Approximate values from a learned model for real and hypothetical materials (not simulated directly):

ML-r²SCAN+rVV10 and r²SCAN run on AlGaCaS4 [P4/nbm, No. 125] finished: mean longitudinal optical phonon energy = 37.0 meV
ML-r²SCAN+rVV10 and r²SCAN run on ordered NaI0.75Cl0.25 [I41/amd, No. 141] finished: mean longitudinal optical phonon energy = 23.7 meV
ML-DFT (r2SCAN) run on barium hexafluoroplatinate (BaPtF6) [P-31c, No. 163] finished: mean longitudinal optical phonon energy = 27.0 meV
ML-r²SCAN+rVV10 and r²SCAN run on TmCsS2 [R-3m, No. 166] finished: mean longitudinal optical phonon energy = 32.9 meV
ML-r²SCAN+rVV10 and r²SCAN run on KLuGe2S5 [P21] finished: mean longitudinal optical phonon energy = 26.7 meV
ML-DFT (r2SCAN) run on CaGe(BiO3)2 [R-3] finished: mean longitudinal optical phonon energy = 52.6 meV
ML-DFT (r2SCAN) run on GdAu3F12 [R-3c] finished: mean longitudinal optical phonon energy = 37.8 meV
ML-DFT (r2SCAN) run on lithium hexatitanate (Li2Ti6O13) [C2/m, No. 12] finished: mean longitudinal optical phonon energy = 90.0 meV
ML-r²SCAN+rVV10 and r²SCAN run on MgSr2BaS4 [P2/m, No. 10] finished: mean longitudinal optical phonon energy = 33.4 meV
ML-DFT (r2SCAN) run on MgSe [F-43m] finished: mean longitudinal optical phonon energy = 42.6 meV
ML-r²SCAN+rVV10 and r²SCAN run on Ga2RaSe2S2 [Cccm, No. 66] finished: mean longitudinal optical phonon energy = 25.4 meV
ML-DFT (r2SCAN) run on YK2RbF6 [P-3m1, No. 164] finished: mean longitudinal optical phonon energy = 33.1 meV